Estimates, from a fitted model

# ML-estimated high-frequency dielectric constant; ML-estimated bulk modulus [GPa]
Ba3Mn2S8: 5.7 41.8
Cu2ZnSnS0.37Se3.63: 8.8 63
Mn3Al2O6: 3.50 172
Cs5Br7: 2.78 11.4
Pr2CuS4: 7.8 73
Rb3Y2Co3Mo6O27: 3.65 44.0
CoBr: 4.90 23.3
Gd0.9Y0.1VO4: 4.05 124
Fe0.4Cu0.6Cr2S4: 11.4 89
trigonal PbPdSO6 (P312): 4.43 75
In2NiTe4: 11.9 28.8
K3VS10W3: 5.9 25.9
Tl0.94Ga0.06F3: 2.86 50.0
Cs2S3Cl4O20: 2.56 14.0
La2Eu2Cu2As2O5: 8.4 85
AlSnSe2: 8.6 46.3